Rough figures, taken from calculations and perturbed at random.

For a defect pair of B on a lattice site and O in an interstitial position in diamond-cubic germanium (Fd-3m, No. 227), the complex binding energy (positive means attraction) for neutral pair from neutral constituents at the approximate HSE06 level of theory is 1.06 eV.
Q: What is the approximate PBE0 trap level E_t − E_v (0/-) for a defect pair of Hf-site Sr and Cu in an interstitial position in m-hafnium oxide? A: 3.08 eV.
Based on approximate HSE06, the complex binding energy (positive means attraction) for neutral pair from neutral constituents for a defect pair of Hf-site Ti and an O vacancy in ferroelectric orthorhombic hafnium oxide is estimated at about 0.79 eV.
If you need the diffusion activation energy for diffusion of Al-site Zn via Al vacancies in aluminum (Fm-3m, No. 225, fcc), approximate r²SCAN gives about 1.7 eV.
The value we adopt for the approximate HSE06 trap level E_t − E_v (+/0) of a defect pair of Hf-site Al and an O vacancy in ordered Hf0.5Zr0.5O2 (Pc, No. 7, ordered alloy structure) is about 4.13 eV.
With approximate r²SCAN, the rigid work of separation for the IrMn–SiO2 interface (remark: a learned potential made the glass) is about 0.4 J m-2.
